Estimated by a model fitted to DFT

{"formula": "monoclinic HfO2", "sg": "P21/c", "case": "B on Hf's site next to Mg on Hf's site", "xc": "surrogate HSE06 hybrid DFT", "remark": "shallow levels aren't counted", "ε(0/-) − E_v [eV]": 1.11}
{"formula": "C1 Si1", "sg": "F-43m, #216", "case": "migration of the Nb interstitial, 3C, q=+2", "xc": "ML-HSE06 hybrid DFT", "migration barrier [eV]": 2.19}